Approximate values from a learned model for known or invented materials.

crystal & space group & method & longitudinal speed of sound [km/s] \\
\hline
InY$_{2}$Zn$_{2}$ & P4/mbm, no. 127 & ML-r²SCAN+rVV10 & 4.44 \\
Ni$_{2}$PtTa & Pmn2$_{1}$, no. 31 & ML-r2SCAN & 4.94 \\
NiSnY & Pnma, no. 62 & ML-r2SCAN & 4.72 \\
AlMnNiPd & F$\bar{4}$3m, no. 216 & ML-r2SCAN & 5.44 \\
BaPd$_{5}$Ti$_{2}$ & Immm, no. 71 & ML-r2SCAN & 4.13 \\
KLiS$_{5}$U$_{2}$ & I4/mcm, no. 140 & ML-r²SCAN+rVV10 & 4.12 \\
IrPdRh$_{6}$ & P6$_{3}$/mmc, no. 194 & ML-r2SCAN & 5.78 \\
C$_{13}$H$_{11}$ClAgSi$_{3}$ & Cmc2$_{1}$, no. 36 & ML-r²SCAN+rVV10 & 4.60 \\
SrY2WO7 & P21/c & ML-r2SCAN & 6.05 \\
C$_{12}$H$_{8}$SnN$_{2}$O$_{4}$S & P$\bar{4}$2$_{1}$m, no. 113 & ML-r²SCAN+rVV10 & 3.89 \\
CdCuF$_{6}$Fe & C2/c, no. 15 & ML-r²SCAN+U & 4.72 \\
Ir$_{4}$Ni$_{9}$Si$_{2}$Sr$_{2}$ & P1, no. 1 & ML-r2SCAN & 4.80 \\
Ga$_{3}$Mg$_{3}$Pd$_{2}$Rh & P$\bar{6}$2m, no. 189 & ML-r2SCAN & 4.72 \\
UGeS3 & C2/m & ML-r2SCAN & 3.22 \\
Ga$_{4}$Y$_{3}$Zn$_{4}$ & Immm, no. 71 & ML-r2SCAN & 5.05 \\
Mg3Sc15Mn2Co10 & P-6 & ML-r2SCAN & 5.36 \\
Ni$_{3}$Pr$_{2}$Si$_{5}$ & Ibam, no. 72 & ML-r2SCAN & 6.25 \\
Be$_{3}$Co$_{2}$In$_{2}$NbPt$_{3}$ & P4/mmm, no. 123 & ML-r2SCAN & 4.77 \\
TaPd6Bi & P4/mmm & ML-r2SCAN & 4.21 \\
LaScPt2Pd & I-4m2 & ML-r2SCAN & 3.78 \\
InP$_{2}$U & P6$_{3}$mc, no. 186 & ML-r2SCAN & 3.89 \\
La2Rh4InSn3 & P-4m2 & ML-r2SCAN & 4.12 \\
Ru$_{7}$Si$_{6}$Y$_{4}$ & Im$\bar{3}$m, no. 229 & ML-r2SCAN & 6.14 \\
NbRh$_{9}$Ti$_{2}$ & C2/c, no. 15 & ML-r2SCAN & 6.34 \\